Surrogate-model predictions

- TiAl(101)–MgF2(110) interface: surrogate r2SCAN+rVV10 (remark: this method failed a lab check: a work of adhesion's change between two substrates) interfacial work of separation 0.68 J/m²
- P63/mmc Ta3AlC2(0001) on R-3m KYS2(0001): surrogate r2SCAN+rVV10 (remark: this method failed a lab check: work of separation) interfacial work of separation 0.44 J/m²
- monoclinic Ga4GeO8(001) grown on tetragonal AgInSe2(110): surrogate r2SCAN+rVV10 interfacial work of separation 0.75 J/m²
- orthorhombic Nb2B3(010) grown on cubic CsBr(110): surrogate r2SCAN+rVV10 (remark: this method failed a lab check: work of separation) interfacial work of separation 0.54 J/m²
- rhombohedral LiPb(11-20) grown on cubic CoCr2O4(110): surrogate r2SCAN+rVV10 (remark: this method failed a lab check: work of separation) interfacial work of separation 1.77 J/m²
- I4/mcm Hf2Ge(112) on Pmmn Cu3Sn(100): surrogate r2SCAN+rVV10 interfacial work of separation 2.92 J/m²
- tetragonal SrHCl(001) grown on orthorhombic Te2SO7(010): surrogate r2SCAN+rVV10 interfacial work of separation 0.19 J/m²
- hexagonal PtSn(10-10) grown on tetragonal TiAl(110): surrogate r2SCAN+rVV10 interfacial work of separation 2.45 J/m²